Properties predicted by machine learning (not first-principles results).

amorphous Sn21.1Al14.7O64.2 was studied in ML-r2SCAN+rVV10 (remark: a learned potential made the glass), where its density ρ equals 5.5 g/cm³.
Within ML-r2SCAN+rVV10 with HSE06 band edges, Au(111) on CaMoO4(001) (scheelite structure) is found to have an n-type Schottky barrier height of 1.2 eV.
amorphous Zr17.3Ta8.2W4.9O69.7 was studied in ML-r2SCAN+rVV10 (remark: a learned potential made the glass), where its elastic modulus equals 100 GPa.
Within ML-DFT (r2SCAN), BaAuZn2P(101) (I4mm, #107) is found to have a WF of 2.7 eV.
Within ML-hybrid DFT (HSE06), BiCuV2O8 (P2/c) is found to have an estimated VBM–CBM gap of 1.6 eV.
Within ML-DFT (r2SCAN), Zr2SbN (P63/mmc, #194) is found to have a bulk modulus B_0 of 153 GPa.
Within ML-DFT (r2SCAN), LaCuGa3 (I-4m2, #119) is found to have an estimated VBM–CBM gap of 0.0 eV.
The Cl self-interstitial in ZnRuCl6 (R-3, #148) was studied in ML-hybrid DFT (HSE06) (remark: further charges may be stable), where its trap level E_t − E_v (0/-1) equals 1.4 eV.